Learned estimates of DFT results for known or invented materials:

Calculations on an a-Si0.6Sn0.4O2 gate dielectric on SiGe with ML-r2SCAN with hybrid band edges (remark: a learned potential made the glass; this method failed a lab check) yield a CBO (Si0.6Sn0.4O2 relative to SiGe) of 0.76 eV. Calculations on an a-Tb2Mg2O5 gate dielectric on monolayer MoTe2 with ML-r2SCAN with hybrid band edges (remark: a learned potential made the glass; this method failed a lab check; 4f levels left out) yield a CBO (Tb2Mg2O5 relative to MoTe2) of 2.67 eV.